crystal & space group & method & reflectance (450 nm) [%] \\
\hline
monoclinic AuGa$_3$ & P2$_1$/m, no. 11 & ML-r2SCAN+rVV10 & 74.0 \\